| Compound | Space group | Method | Permittivity at 633 nm (ε1) |
|---|---|---|---|
| hexagonal Nb4MgPN2 | P-6m2, no. 187 | ML-DFT (r2SCAN) | 2.9 |
| Sr2Ca2Zr3 | C2/m | ML-DFT (r2SCAN) | -4.9 |
| orthorhombic BaPt2P (barium platinum phosphide) | Pnma, no. 62 | ML-DFT (r2SCAN) | 4.5 |
| monoclinic Y6Ti2SSb3 | C2/m, no. 12 | ML-r²SCAN+rVV10 | 4.3 |